Within ML-HSE06 with spin–orbit coupling, the HgxCd1−xS (x = 0.5)/HgxCd1−xSe (x = 0.1875) heterojunction (substrate: InP(001)) (remark: this method failed a lab check) is found to have a ΔE_v (Hg0.5Cd0.5S relative to Hg0.1875Cd0.8125Se) of -0.41 eV.
Within ML-r²SCAN, Re5Ru2 in R-3m is found to have a compression modulus of 355 GPa.
Within ML-r²SCAN, monoclinic KNaBi2O4 in C2 is found to have a conduction-band effective mass of 0.56 m₀.
Sr2MgBiP in P21/m (at 300 K) was studied in ML-r²SCAN+rVV10, where its κ_lat without phonon-isotope scattering equals 1.87 W/(m K).